CaAsF<sub>7</sub> [P-1]; ML-r2SCAN; phonon cutoff frequency 778 cm⁻¹
CuZn(SO4)2 [P21/c]; ML-r2SCAN; specific heat at constant volume at 298 K 0.609 J/(g K)
GdVBi<sub>2</sub>O<sub>7</sub> [Pna2<sub>1</sub>]; ML-r²SCAN+U shifted to the HSE06 gap; optical anisotropy Δn in the long-wavelength limit 0.056
ordered Rb<sub>0.375</sub>Na<sub>0.625</sub>H [R-3m]; ML-r2SCAN; theoretical density 2.11 g/cm3